Learned estimates of DFT results for known or invented materials (not first-principles results).

AlCo3Ta2 [P63/mmc] by ML-r2SCAN meta-GGA → Drude plasma frequency 2.73 eV